Output of a DFT surrogate for known or invented materials (not simulated directly)

We ran ML-r2SCAN+rVV10 on Immm K2PtS2(011) on P63/mmc BN(0001) (remark: this method failed a lab check) and found that its ideal work of separation is 0.31 J m⁻². We ran ML-r2SCAN+rVV10 on HfO2(001) [Pbca] on top of CsCuO(100) (remark: this method failed a lab check) and found that its ideal work of separation is 1.07 J m⁻². We ran ML-r2SCAN+rVV10 on P21/c Ba2Bi2O5(100) on I-42d CuCrS2(101) (remark: this method failed a lab check) and found that its ideal work of separation is 1.05 J m⁻². We ran ML-r2SCAN+rVV10 on ZnFe2O4(110) on top of BaSnO3(100), fit 2 (remark: this method failed a lab check) and found that its ideal work of separation is 1.68 J m⁻². We ran ML-r2SCAN+rVV10 on LuRh2(110) on top of Cu(100), fit 3 (remark: this method failed a lab check) and found that its ideal work of separation is 3.43 J m⁻². When CsCl(110) on top of InGaP2(112) [zincblende (110)] is calculated with ML-r2SCAN+rVV10 (remark: this method failed a lab check), the ideal work of separation is 0.35 J m⁻². We ran ML-r2SCAN+rVV10 on CuGaSe2(110) on top of HfSiO4(110) (remark: this method failed a lab check) and found that its ideal work of separation is 0.53 J m⁻². When BaAg5(11-21) on top of body-centered cubic W(110), fit 2 is calculated with ML-r2SCAN+rVV10 (remark: this method failed a lab check), the ideal work of separation is 2.63 J m⁻².